Machine-learning estimates, not calculations

{"compound": "h-BN", "space_group": "P63/mmc", "system": "nearest-neighbour pair of a vacancy on the N sublattice and substitutional Nb on the B site", "method": "ML-HSE06", "remark": "shallow levels aren't counted", "+2/+1 level below the conduction band minimum [eV]": 4.53}
{"compound": "germanium", "system": "Fe interstitial in the +2 charge state", "method": "estimated r2SCAN", "activation energy for migration [eV]": 0.42}
{"compound": "4H-SiC", "system": "vanadium hopping between interstitial positions, charge state +2", "method": "ML-predicted HSE06", "migration barrier [eV]": 2.97}
{"compound": "wurtzite GaN", "system": "La_Ga-Si_Ga pair", "method": "ML-predicted HSE06", "binding energy (positive if they attract) (between neutral defects) [eV]": 0.21}
{"compound": "beta-Si3N4", "space_group": "P63/m", "system": "P_N-Na_i complex", "method": "ML-predicted HSE06", "remark": "shallow levels aren't counted", "ε(+2/+1) − E_V [eV]": 0.26}
{"compound": "monoclinic ZrO2", "system": "Sr on the Zr site paired with a W atom occupying a Zr site", "method": "ML-estimated HSE06", "remark": "shallow levels aren't counted", "+3/+2 transition level relative to the CBM (downward) [eV]": 4.94}
{"compound": "polar orthorhombic HfO2", "system": "nitrogen atom occupying an oxygen site next to a potassium atom at an interstitial site", "method": "ML-predicted HSE06", "remark": "shallow levels aren't counted", "+6/+4 charge-state transition energy above the VBM [eV]": 0.94}
{"compound": "diamond cubic Si", "space_group": "Fd-3m", "system": "vacancy of Si next to interstitial Fe", "method": "ML-HSE06", "remark": "shallow levels aren't counted", "transition level above valence band (+1/0) [eV]": 0.12}
{"compound": "β-Ga2O3", "system": "sodium replacing a gallium atom next to tin on the gallium site", "method": "ML-predicted HSE06", "binding energy for Na_Ga(0) + Sn_Ga(+1) → Na_Ga–Sn_Ga(+1) [eV]": 0.21}
{"compound": "La2O3", "space_group": "P-3m1", "system": "zirconium migration by the interstitial mechanism, hexagonal, charge +4", "method": "surrogate HSE06", "migration barrier [eV]": 1.73}
{"compound": "cubic GaSb", "system": "Fe on Ga's site next to Si on Sb's site", "method": "surrogate HSE06", "binding energy at E_F = mid-gap [eV]": -0.29}
{"compound": "α-Al2O3", "system": "Cu_i defect immediately neighbouring Na occupying one Al site", "method": "surrogate HSE06", "remark": "shallow levels aren't counted", "transition level for +3/+2 relative to the VBM [eV]": 0.28}
{"compound": "zircon (ZrSiO4)", "system": "In on Si's site next to Na on Si's site", "method": "estimated HSE06", "pair binding energy at total charge -2 [eV]": 0.12}
{"compound": "Y2O3", "system": "diffusing N interstitials in the +3 charge state, bixbyite", "method": "ML-predicted r2SCAN", "activation energy for migration [eV]": 0.9}
{"compound": "anatase TiO2", "system": "Ba_Ti-S_O complex", "method": "estimated HSE06", "binding energy of the complex formed via Ba_Ti(-2) + S_O(+2) → Ba_Ti–S_O(0) [eV]": 0.95}
{"compound": "BAs", "space_group": "F-43m", "system": "Cr migration by the interstitial mechanism, zinc-blende, charge +2", "method": "surrogate HSE06", "migration barrier [eV]": 2.09}
{"compound": "diamond", "system": "As_C bound to a nearest-neighbour C vacancy in charge state +1", "method": "ML-predicted r2SCAN", "migration barrier [eV]": 9}
{"compound": "wurtzite AlN", "system": "interstitial manganese next to a N_i interstitial", "method": "ML-estimated HSE06", "remark": "shallow levels aren't counted", "position of the 0/-1 level above the VBM [eV]": 4.37}
{"compound": "bulk 2H-MoS2", "system": "interstitial Mn next to substitutional Cl on the S site", "method": "ML-estimated HSE06", "binding energy at E_F = the valence band's top [eV]": -0.8}
{"compound": "zinc-blende InP", "system": "Mo_int carrying total charge +2", "method": "ML-estimated r2SCAN", "migration barrier [eV]": 1.27}
{"compound": "HfSiO4", "system": "substitutional As on the O sublattice diffusing with a O vacancy, q = -1, zircon-type", "method": "estimated HSE06", "long-range migration barrier [eV]": 4.06}
{"compound": "rutile SnO2", "system": "extra N atom between lattice sites directly beside the Cu-on-Sn substitution", "method": "estimated HSE06", "binding energy for E_F pinned at the conduction band's bottom [eV]": 1.1}
{"compound": "GeO2", "space_group": "P42/mnm", "system": "diffusing In interstitials in the +1 charge state, rutile", "method": "ML-estimated r2SCAN", "activation energy for migration [eV]": 0.96}
{"compound": "HfZrO4", "space_group": "Pc", "system": "complex of lanthanum substituting for zirconium and rhenium in place of one zirconium atom, an ordered alloy", "method": "ML-predicted HSE06", "complex binding energy, La_Zr(-1) + Re_Zr(-3) → La_Zr–Re_Zr(-4) [eV]": -0.11}